All results below come from a machine-learned surrogate that estimates what the named method would give; none is a calculation or measurement. Some random noise has been added.

Checked the estimated r2SCAN meta-GGA interface segregation energy (referenced to the dopant inside the semiconductor, negative if the best interface site attracts it) for the TaCr2/Ge(100) interface with the Ru_i defect (remark: an idealized interface) and got -2.3 eV.
The estimated r²SCAN+rVV10 value of the relaxed separation work for a layer of Mo(110) on a substrate of NbB(010) (CrB structure) with an amount of Cl equivalent to 1/2 ML sandwiched between them (remark: this method has passed no lab check, and failed one on pairs that react) is 0.85 J m⁻².
According to estimated HSE06 hybrid DFT, the E_bind (neutral pair from neutral constituents, > 0 is attractive) for a complex of F at an interstitial site and a F substitutional on Se in 2H-tungsten diselenide (#194) equals about 1.9 eV.
Density functional theory with estimated r2SCAN meta-GGA puts the film-substrate work of separation (including relaxation, with the impurity remaining on the surface where it is more stable) for an overlayer of La(111) on TaB(111) (CrB structure) with 9.8e14 atoms/cm² of N at the buried interface (remark: not checked against measurements) at about 2.17 J m⁻².
For the Cr-Te pair (Cr_{i}–Te_{O}) in wurtzite BeO, the estimated HSE06 hybrid DFT E_b (positive = bound) for neutral defects is 0.7 eV.
Our estimated r2SCAN meta-GGA estimate of the relaxed work of separation (impurity left on the energetically preferred surface) for MgAl2O4(001) (spinel structure) coated with V(110), with 1.0e15 atoms/cm² of B at the boundary (remark: not checked against measurements) is 0.34 J m⁻².
Applied to an overlayer of Ru(0001) on TiSi2(010) (C54 structure) with a sheet density of 8.6e14 C atoms per cm² at the buried interface (remark: not checked against measurements), estimated r2SCAN meta-GGA gives the relaxed work of separation (cost per unit area of detaching the film, with the impurity on the more favourable face) as 3.6 J m⁻².
With exchange and correlation described by estimated HSE06 hybrid DFT, the E_bind (neutral pair from neutral constituents, > 0 is attractive) for the Mg–Li complex (Mg_Hf–Li_i) in o-hafnium dioxide (Pca2_1, orthorhombic) is 5.7 eV.
